Estimates, from a fitted model

# ML-estimated static dielectric constant
SrNiPd3O8: 8.9
Ba2SnPt2O7: 14.4
MgSi2O5: 8.1
Sr1.4Ca0.6YbTaCe0.018O6.036 (Fm-3m, cubic): 27.5
La0.3Sr0.7MnO3: 32.3
Rb0.06Tl2.94PO4: 16.0
NiTeMnO6: 13.3
CaLaCoO4: 21.4
NiTi2S2(PS4)2: 13.2
Tb3AuO6: 14.8
Sr2H3ClO6: 7.7
C4SBr4O2: 4.01
Mg4EuSm3O10: 17.9
TbTaSnS6: 22.0
Cu3MgO4: 11.6
VO2F (Pm-3m, cubic): 29.5